crystal & symmetry & case & theory & remark & result \\
\hline
junction between YAlO3 and La0.5Bi0.5Al0.25Sc0.75O3 on a (001) KTaO3 substrate & - & - & an ML model of a dielectric-dependent hybrid with spin–orbit coupling & this method failed a lab check & conduction-band offset (La0.5Bi0.5Al0.25Sc0.75O3 minus YAlO3) -1.90 eV \\
Sc2Ge2O7 & P21/m & (101) surface & ML-r²SCAN+rVV10 & - & IP 7.59 eV \\
Zr2PtGa3 & No. 69 & - & ML-r²SCAN & - & shear modulus G 77 GPa \\
CuAu3Ga & No. 2 & (011)-oriented surface & ML-r²SCAN & - & E_surf 0.86 J m-2 \\
junction between Si0.09375Ge0.90625 and In0.5625Al0.4375As on a (001) AlAs substrate & - & - & ML-HSE06 with spin–orbit coupling & this method failed a lab check & valence-band offset (Si0.09375Ge0.90625 minus In0.5625Al0.4375As) 0.59 eV \\
junction between Ge0.875Sn0.125 and Si0.75Ge0.21875Sn0.03125 on a (110) Ge substrate & - & - & ML-HSE06 with spin–orbit coupling & this method failed a lab check & conduction-band offset (Si0.75Ge0.21875Sn0.03125 minus Ge0.875Sn0.125) -0.10 eV \\
amorphous W0.62Al0.38O1.62N0.54 & - & - & ML-r²SCAN & a learned potential made the glass & dielectric constant κ (static) 11.5 \\
Hf2AlC & No. 2 & Hf–C antisite pair, charge: 0 & ML-r²SCAN & - & ΔE for site exchange of a nearby atom pair 7.56 eV \\
SnNb2O & No. 65 & - & ML-PBEsol with spin–orbit coupling & - & bulk resistivity at room temperature 31.5 μΩ-cm \\
HgAg2 & No. 164 & - & ML-r²SCAN & - & bulk resistivity at room temperature 5.7 μΩ-cm \\
Rb3InAs2 & No. 2 & - & an ML model of an optimally tuned hybrid with spin-orbit coupling & - & estimated energy band gap 1.18 eV \\
V2Si & No. 62 & (110)-oriented surface & ML-r²SCAN & - & E_surf 2.63 J m-2 \\
BaHg(O2)2 & No. 12 & (100)-oriented surface, from the bulk band edges & ML-HSE06 & - & IP 6.23 eV \\
amorphous Si0.8Ca0.2O1.12N0.46 & - & - & ML-r²SCAN with HSE06's shift & a learned potential made the glass; this method failed a lab check & estimated optical band gap Eg from the Tauc plot 5.53 eV \\
Ga2Ti2O7 & No. 8 & - & ML-r²SCAN & - & ε∞ (r2SCAN) 4.74 \\
Y3Si5/3C-SiC(001) Schottky contact & - & - & ML-r²SCAN & - & specific interfacial energy 1.87 J m-2 \\